Estimated by a model fitted to DFT

Within ML-estimated HSE06, a nearest-neighbor pair of a Ni atom at an interstitial site and C replacing a S atom in 2H-MoS2 (P63/mmc) (remark: shallow levels aren't counted) is found to have a 0/-1 level relative to the VBM of 0.96 eV.
The B_Ga-Cu_i pair in wurtzite GaN (P63mc) was studied in ML-estimated HSE06 (remark: shallow levels aren't counted), where its position of the +1/-1 level above the VBM equals 2.97 eV.
Within ML-estimated HSE06, N substituting for O paired with Sc on the Hf site in monoclinic HfO2 (remark: shallow levels aren't counted) is found to have a transition level above valence band (+4/+3) of 0.75 eV.
Within surrogate HSE06, the As_Ga-Ti_Ga pair in zinc-blende GaAs (F-43m) (remark: shallow levels aren't counted) is found to have a ε(+2/+1) above the valence band maximum of 0.35 eV.
F in place of one Si atom paired with Fe at a Si site in 4H-SiC was studied in estimated HSE06 (remark: shallow levels aren't counted), where its 0/-1 charge-state transition energy above the VBM equals 2.09 eV.
Within surrogate HSE06, the first-neighbour pair formed by an extra H atom between lattice sites and Ca on the Si sublattice in β-Si3N4 (remark: shallow levels aren't counted) is found to have a transition level above valence band (-1/-3) of 4.9 eV.
Within estimated HSE06, Be on Ca's site next to Li on Ca's site in fluorite CaF2 (remark: shallow levels aren't counted) is found to have a position of the +1/0 level above the VBM of 1.3 eV.
Be on Ge's site next to Na on Ge's site in quartz-type GeO2 was studied in ML-HSE06 (remark: shallow levels aren't counted), where its thermodynamic charge transition level (-3/-4) from the valence band equals 4.58 eV.
Within ML-predicted HSE06, the Al_Zr-As_O complex in HfZrO4 (Pc) (an ordered alloy) (remark: shallow levels aren't counted) is found to have a +4/+2 level relative to the VBM of 2.17 eV.
Within surrogate HSE06, an Al_N substitution next to a vacancy on the nitrogen site in wurtzite AlN (P63mc) (remark: shallow levels aren't counted) is found to have a +1/0 level relative to the VBM of 3.47 eV.
Within ML-HSE06, one P atom in place of a host Si atom as a nearest neighbour of Y on the Si sublattice in alpha-quartz SiO2 (P3221) (remark: shallow levels aren't counted) is found to have a thermodynamic +1/0 level above the valence band of 1.15 eV.
A nearest-neighbor pair of selenium at an oxygen site and lutetium on the lanthanum site in A-type La2O3 was studied in estimated HSE06 (remark: shallow levels aren't counted), where its +2/0 thermodynamic level (from VBM) equals 1.76 eV.
One Re atom in place of a host Al atom and Sc substituting for Al on neighbouring sites in rhombohedral LaAlO3 was studied in ML-predicted HSE06 (remark: shallow levels aren't counted), where its energy of the +1/0 transition above the valence band top equals 4.11 eV.
A P atom occupying an Al site next to an extra, interstitial C atom in α-Al2O3 was studied in ML-HSE06 (remark: shallow levels aren't counted), where its transition level above valence band (+2/0) equals 3.91 eV.
The nearest-neighbour pair of an interstitial O atom and the In-on-C substitution in diamond was studied in ML-estimated HSE06 (remark: shallow levels aren't counted), where its transition level above valence band (+1/0) equals 1.33 eV.